Surrogate-model predictions for possibly hypothetical materials:

According to ML-r²SCAN, B18Ni82 glass (remark: a learned potential made the glass) has a ρ of 8.5 g/cm^3. At the ML-r2SCAN+rVV10 level, amorphous Mo93Al7 oxide (remark: a learned potential made the glass) shows a ρ of 4.5 g/cm^3. At the ML-r²SCAN level, Al8B30Co62 glass (remark: a learned potential made the glass) shows a ρ of 7.5 g/cm^3. According to ML-r2SCAN+rVV10, amorphous Si0.69Ti0.18Al0.13O1.935 (remark: a learned potential made the glass) has a ρ of 2.5 g/cm^3. At the ML-r2SCAN+rVV10 level, amorphous Cu62Pb38 oxide (remark: a learned potential made the glass) shows a ρ of 7.1 g/cm^3. According to ML-r2SCAN+rVV10, amorphous Ge40Sb5Se24Te31 (remark: a learned potential made the glass) has a ρ of 5.2 g/cm^3. According to ML-r2SCAN+rVV10, amorphous In0.52Hf0.29Al0.13Ge0.06O1.675 (remark: a learned potential made the glass) has a ρ of 7.1 g/cm^3. At the ML-r2SCAN+rVV10 level, amorphous Y81Na19 oxide (remark: a learned potential made the glass) shows a ρ of 4.7 g/cm^3. At the ML-r²SCAN level, Al41Hf9Si19W31 glass (remark: a learned potential made the glass) shows a ρ of 9.5 g/cm^3. At the ML-r2SCAN+rVV10 level, amorphous Ge21Sb5Se37Te37 (remark: a learned potential made the glass) shows a ρ of 4.9 g/cm^3. At the ML-r2SCAN+rVV10 level, amorphous Sn46Si30Zn24 oxide (remark: a learned potential made the glass) shows a ρ of 5.0 g/cm^3. At the ML-r2SCAN+rVV10 level, amorphous Ge39S38Se23 (remark: a learned potential made the glass) shows a ρ of 3.6 g/cm^3. At the ML-r2SCAN+rVV10 level, amorphous Si82Al15Y3 oxynitride with 46% N (remark: a learned potential made the glass) shows a ρ of 2.9 g/cm^3. At the ML-r2SCAN+rVV10 level, amorphous Al63Hf37 oxynitride with 50% N (remark: a learned potential made the glass) shows a ρ of 6.2 g/cm^3. At the ML-r²SCAN level, Co57Fe8Ge35 glass (remark: a learned potential made the glass) shows a ρ of 8.5 g/cm^3. At the ML-r2SCAN+rVV10 level, amorphous In0.54Nb0.28Sn0.12Ga0.06O1.84 (remark: a learned potential made the glass) shows a ρ of 6.1 g/cm^3. According to ML-r2SCAN+rVV10, amorphous Ge44S8Si22Te26 (remark: a learned potential made the glass) has a ρ of 4.6 g/cm^3. At the ML-r2SCAN+rVV10 level, W0.5In0.3Sb0.2 glass (remark: a learned potential made the glass) shows a ρ of 11.8 g/cm^3. At the ML-r2SCAN+rVV10 level, amorphous Ge19As22Se59 (remark: a learned potential made the glass) shows a ρ of 4.3 g/cm^3. According to ML-r2SCAN+rVV10, amorphous Ge25Sb11Se64 (remark: a learned potential made the glass) has a ρ of 4.4 g/cm^3. According to ML-r2SCAN+rVV10, amorphous As21Sb23Se56 (remark: a learned potential made the glass) has a ρ of 4.9 g/cm^3. At the ML-r2SCAN+rVV10 level, amorphous Al0.75Zr0.25OxNy (N/(N+O) = 0.24) (remark: a learned potential made the glass) shows a ρ of 3.9 g/cm^3. At the ML-r2SCAN+rVV10 level, amorphous 40.8Al₂O₃·39.4SiO₂·19.7MgO (remark: a learned potential made the glass) shows a ρ of 2.9 g/cm^3. According to ML-r2SCAN+rVV10, amorphous Si0.32Al0.31B0.23Ca0.14OxNy (N/(N+O) = 0.48) (remark: a learned potential made the glass) has a ρ of 2.7 g/cm^3. According to ML-r2SCAN+rVV10, amorphous Hf0.7Ti0.23Si0.07O2 (remark: a learned potential made the glass) has a ρ of 7.8 g/cm^3. According to ML-r2SCAN+rVV10, amorphous Si40Ga25W24Ti11 oxide (remark: a learned potential made the glass) has a ρ of 3.8 g/cm^3. According to ML-r²SCAN, amorphous Co63Si21Ta16 (remark: a learned potential made the glass) has a ρ of 10.0 g/cm^3. At the ML-r2SCAN+rVV10 level, amorphous Al0.51Sr0.37Mg0.12OxNy (N/(N+O) = 0.46) (remark: a learned potential made the glass) shows a ρ of 3.7 g/cm^3. According to ML-r2SCAN+rVV10, amorphous Zr0.51Si0.29Al0.2O1.9 (remark: a learned potential made the glass) has a ρ of 4.1 g/cm^3. According to ML-r2SCAN+rVV10, amorphous Sb6S53Te41 (remark: a learned potential made the glass) has a ρ of 4.2 g/cm^3. According to ML-r²SCAN, amorphous Zr46Ta27Si14Ti13 (remark: a learned potential made the glass) has a ρ of 8.5 g/cm^3. According to ML-r2SCAN+rVV10, amorphous Si0.85W0.15O2.15 (remark: a learned potential made the glass) has a ρ of 2.9 g/cm^3.